Machine-learning estimates, not calculations

| compound | functional | work of separation [J/m²] |
|---|---|---|
| cubic MgTe2 (100)/cubic CdO (100) junction | surrogate r2SCAN+rVV10 | 0.43 |